Calculated results with some random noise added

* monoclinic HfO2, pair made of a vacant O site and a C-on-O substitution: approximate HSE06 binding energy (positive if they attract) (C_O(-2) + v_O(0) → C_O–v_O(-2)) 0.3 eV
* baddeleyite (ZrO2), pair made of a Ti-on-Zr substitution and a Sr-on-Zr substitution: approximate HSE06 (remark: the host may rearrange around Sr_Zr–Ti_Zr(0); the host may rearrange around Sr_Zr(+2); the host may rearrange around Ti_Zr(+2)) binding energy (positive if they attract) (Fermi level at the host's own trapped hole's level) 0.2 eV
* wurtzite GaN, pair made of the Li interstitial and a B-on-Ga substitution: approximate HSE06 binding energy (positive if they attract) (between neutral defects) 0.51 eV
* alpha-quartz SiO2 in P3221, Al on Si's site next to B on Si's site: approximate HSE06 binding energy (positive if they attract) (Al_Si(-1) + B_Si(0) → Al_Si–B_Si(-1)) 0.59 eV
* diamond (C), Mg–vacancy pair: approximate HSE06 (remark: Mg_C–v_C(-4) may not be converged) binding energy (positive if they attract) (Mg_C(-2) + v_C(-2) → Mg_C–v_C(-4)) 6.21 eV
* α-Ge, pair made of substitutional Bi and substitutional As: approximate HSE06 binding energy (positive if they attract) (As_Ge(+1) + Bi_Ge(+1) → As_Ge–Bi_Ge(+2)) -0.65 eV
* α-Al2O3 in R-3c, pair made of a Zn-on-Al substitution and a C-on-Al substitution: approximate HSE06 binding energy (positive if they attract) (C_Al(0) + Zn_Al(-1) → C_Al–Zn_Al(-1)) 0.41 eV
* 2H-MoS2, pair made of a vacant S site and a Cl-on-S substitution: approximate HSE06 binding energy (positive if they attract) (Cl_S(0) + v_S(-1) → Cl_S–v_S(-1)) 0.44 eV
* 2H-WSe2, pair made of the H interstitial and an O-on-Se substitution: approximate HSE06 binding energy (positive if they attract) (Fermi level at mid-gap) 0.55 eV
* bixbyite In2O3 in Ia-3, Ge on In's site next to Mg on In's site: approximate HSE06 binding energy (positive if they attract) (Ge_In(+1) + Mg_In(0) → Ge_In–Mg_In(+1)) 0.32 eV
* 4H-SiC, pair made of a S-on-C substitution and a P-on-C substitution: approximate HSE06 binding energy (positive if they attract) (between neutral defects) -0.2 eV
* monoclinic Ga2O3, pair made of the H interstitial and a Cl-on-O substitution: approximate HSE06 binding energy (positive if they attract) (Fermi level at mid-gap) -0.1 eV
* cubic InP in F-43m, pair made of a vacant P site and a N-on-P substitution: approximate HSE06 binding energy (positive if they attract) (N_P(0) + v_P(+1) → N_P–v_P(+1)) 0.87 eV
* 2H-AlN, pair made of a S-on-N substitution and a Be-on-Al substitution: approximate HSE06 binding energy (positive if they attract) (Be_Al(-1) + S_N(+1) → Be_Al–S_N(0)) 1.49 eV
* alpha-quartz GeO2, pair made of a P-on-Ge substitution and a N-on-O substitution: approximate HSE06 (remark: the host may rearrange around N_O(+2)) binding energy (positive if they attract) (Fermi level at the host's own trapped hole's level) -2.48 eV